Output of a DFT surrogate for materials that may not exist:

We ran ML-r²SCAN+rVV10 with HSE06 band edges on PbSb₂O₆(101̄1)/PrOCl(001) (remark: 4f levels left out) and found that its valence offset (film less substrate) is 0.4 eV. We ran ML-r²SCAN+rVV10 with HSE06 band edges on La₂Si₂O₇(011)/ZnO(101̄0) and found that its valence offset (film less substrate) is -0.6 eV. We ran ML-r²SCAN+rVV10 with HSE06 band edges on TiPtSn(110)/PbBr₂(101), coincidence cell 2 and found that its valence offset (film less substrate) is 2.3 eV. When F-43m TiNiSn(100) on Fm-3m LiI(100), fit 2 is calculated with ML-r²SCAN+rVV10 with HSE06 band edges, the valence offset (film less substrate) is 2.5 eV. When MgO₂H₂(0001)/NaBr(110), coincidence cell 2 is calculated with ML-r²SCAN+rVV10 with HSE06 band edges, the valence offset (film less substrate) is 0.1 eV. We ran ML-r²SCAN+rVV10 with HSE06 band edges on K₂Se(111)/hexagonal CuI(0001)A and found that its valence offset (film less substrate) is -0.1 eV. We ran ML-r²SCAN+rVV10 with HSE06 band edges on KNdTe₂(0001)/RuTe₂(110), coincidence cell 2 (remark: 4f levels left out) and found that its valence offset (film less substrate) is 1.0 eV. We ran ML-r²SCAN+rVV10 with HSE06 band edges on CaF₂(111)/HoN(100), coincidence cell 2 (remark: 4f levels left out) and found that its valence offset (film less substrate) is -6.1 eV. We ran ML-r²SCAN+rVV10 with HSE06 band edges on Si₃Ge(112) [diamond structure (110)]/ZnWO₄(010) and found that its valence offset (film less substrate) is 3.7 eV. When cubic La₂O₃(110)/Cu₃NbS₄(110) is calculated with ML-r²SCAN+rVV10 with HSE06 band edges, the valence offset (film less substrate) is -1.0 eV. We ran ML-r²SCAN+rVV10 with HSE06 band edges on InN(0001)B/cubic CdS(110), coincidence cell 2 and found that its valence offset (film less substrate) is 0.2 eV. We ran ML-r²SCAN+rVV10 with HSE06 band edges on YNiSb(110)/CaO₂(001), coincidence cell 2 and found that its valence offset (film less substrate) is 2.5 eV. We ran ML-r²SCAN+rVV10 with HSE06 band edges on InGaO₃(112̄0)/TeO₃(011̄2), coincidence cell 2 and found that its valence offset (film less substrate) is 1.5 eV. When Ba₃V₂O₈(0001)/BiGaO₃(001) is calculated with ML-r²SCAN+rVV10 with HSE06 band edges, the valence offset (film less substrate) is 0.2 eV. When Sc₄C₃(100)/LiB₃O₅(210) is calculated with ML-r²SCAN+rVV10 with HSE06 band edges, the valence offset (film less substrate) is 5.6 eV. When BaZrO₃(110)/SnO₂(110) is calculated with ML-r²SCAN+rVV10 with HSE06 band edges, the valence offset (film less substrate) is 0.4 eV. We ran ML-r²SCAN+rVV10 with HSE06 band edges on RbF(100)/CaWO₄(001) and found that its valence offset (film less substrate) is -0.7 eV. When Cmcm BaZnOS(010) on I-42m Cu2CdGeSe4(001) is calculated with ML-r²SCAN+rVV10 with HSE06 band edges, the valence offset (film less substrate) is -1.4 eV. We ran ML-r²SCAN+rVV10 with HSE06 band edges on MnF₂(100)/ZnAl₂O₄(110) and found that its valence offset (film less substrate) is 0.5 eV. We ran ML-r²SCAN+rVV10 with HSE06 band edges on cubic C(100)/BaSnO₃(110) and found that its valence offset (film less substrate) is 1.9 eV. We ran ML-r²SCAN+rVV10 with HSE06 band edges on P42/mnm SnO2(100) on F-43m GaP(110) and found that its valence offset (film less substrate) is -2.7 eV. We ran ML-r²SCAN+rVV10 with HSE06 band edges on R-3m KPrS2(0001) on Pmn21 Cu2CdSiS4(010) (remark: 4f levels left out) and found that its valence offset (film less substrate) is 2.2 eV. When P-4m2 AlInAs2(112) [zincblende (110)] on P42/mnm SnO2(100) is calculated with ML-r²SCAN+rVV10 with HSE06 band edges, the valence offset (film less substrate) is 3.1 eV. When P-3m1 CaCd2Sb2(10-11) on P-3m1 Ag2BaS2(10-11) is calculated with ML-r²SCAN+rVV10 with HSE06 band edges, the valence offset (film less substrate) is 1.5 eV.